In on 6H-SiC(000-1) / ML-r2SCAN with HSE06 band edges (remark: this method failed a lab check) / Schottky barrier Φ$_n$ 2.40 eV
MgPd on top of GaN(10$\bar{1}$0) / ML-r2SCAN with HSE06 band edges (remark: this method failed a lab check) / Schottky barrier Φ$_n$ 1.24 eV
V on 6H-SiC(0001) / ML-r2SCAN with HSE06 band edges (remark: this method failed a lab check) / Schottky barrier Φ$_n$ 0.76 eV
Sc$_3$Si$_5$ on top of GaN(0001) / ML-r2SCAN with HSE06 band edges (remark: this method failed a lab check) / Schottky barrier Φ$_n$ 0.73 eV
TiGa$_3$ on top of 4H-SiC(0001) / ML-r2SCAN with HSE06 band edges (remark: this method failed a lab check) / Schottky barrier Φ$_n$ 1.24 eV
Ni4B3 on AlGaN2(000-1) / ML-r2SCAN with HSE06 band edges (remark: this method failed a lab check) / Schottky barrier Φ$_n$ 1.45 eV
Lu on top of diamond(110) / ML-r2SCAN with HSE06 band edges (remark: this method failed a lab check) / Schottky barrier Φ$_n$ 4.31 eV
Rh$_2$Si on top of 3C-SiC(001) / ML-r2SCAN with HSE06 band edges (remark: this method failed a lab check) / Schottky barrier Φ$_n$ 0.71 eV
Nb$_4$N$_5$ on top of BAs(001) / ML-r2SCAN with HSE06 band edges (remark: this method failed a lab check) / Schottky barrier Φ$_n$ 1.49 eV
BeAu on top of BAs(001) / ML-r2SCAN with HSE06 band edges (remark: this method failed a lab check) / Schottky barrier Φ$_n$ 1.40 eV
RhPb on AlGaN2(10-10) / ML-r2SCAN with HSE06 band edges (remark: this method failed a lab check) / Schottky barrier Φ$_n$ 2.29 eV
VPd$_2$ on top of Ge(111) / ML-r2SCAN with HSE06 band edges (remark: this method failed a lab check) / Schottky barrier Φ$_n$ 0.67 eV
Nb$_3$In on top of CdTe(001) / ML-r2SCAN with HSE06 band edges (remark: this method failed a lab check) / Schottky barrier Φ$_n$ 0.48 eV
Ti2Pd on O-terminated diamond(111) / ML-r2SCAN with HSE06 band edges (remark: this method failed a lab check) / Schottky barrier Φ$_n$ 3.04 eV
NbRh on top of Si(001) / ML-r2SCAN with HSE06 band edges (remark: this method failed a lab check) / Schottky barrier Φ$_n$ 0.51 eV
ZrSi on GaN(0001) / ML-r2SCAN with HSE06 band edges (remark: this method failed a lab check) / Schottky barrier Φ$_n$ 0.73 eV
ScPd3 on AlN(000-1) / ML-r2SCAN with HSE06 band edges (remark: this method failed a lab check) / Schottky barrier Φ$_n$ 2.05 eV
TiIr on GaN(000-1) / ML-r2SCAN with HSE06 band edges (remark: this method failed a lab check) / Schottky barrier Φ$_n$ 0.70 eV
ScAl$_3$ on top of Si(001), with Ag segregation / ML-r2SCAN with HSE06 band edges (remark: this method failed a lab check) / Schottky barrier Φ$_n$ 0.26 eV
TaPd$_3$ on top of F-terminated diamond(001) / ML-r2SCAN with HSE06 band edges (remark: this method failed a lab check) / Schottky barrier Φ$_n$ 1.07 eV
PdAs$_2$ on top of Si(111) / ML-r2SCAN with HSE06 band edges (remark: this method failed a lab check) / Schottky barrier Φ$_n$ 0.62 eV
NbZn3 on AlGaN2(10-10) / ML-r2SCAN with HSE06 band edges (remark: this method failed a lab check) / Schottky barrier Φ$_n$ 1.94 eV
Hf$_5$Si$_3$ on top of O-terminated diamond(110) / ML-r2SCAN with HSE06 band edges (remark: this method failed a lab check) / Schottky barrier Φ$_n$ 2.98 eV
ScPd$_2$Ga on top of AlN(000$\bar{1}$) / ML-r2SCAN with HSE06 band edges (remark: this method failed a lab check) / Schottky barrier Φ$_n$ 1.98 eV